- amorphous Fe72B18Ta10: ML-r2SCAN (remark: a learned potential made the glass) energy of formation from the elements 0.04 eV atom⁻¹
- a-Hf-Ba-Si-O (cation ratio Hf:Ba:Si = 60:30:10): ML-r2SCAN+rVV10 (remark: a learned potential made the glass) energy of formation from the elements -3.55 eV atom⁻¹
- a-Hf-Ga-Zn-Sn-O (cation ratio Hf:Ga:Zn:Sn = 48:25:15:12): ML-r2SCAN+rVV10 (remark: a learned potential made the glass) energy of formation from the elements -2.81 eV atom⁻¹
- a-Si-Ca-Mg-O (cation ratio Si:Ca:Mg = 62:31:7): ML-r2SCAN+rVV10 (remark: a learned potential made the glass) energy of formation from the elements -3.12 eV atom⁻¹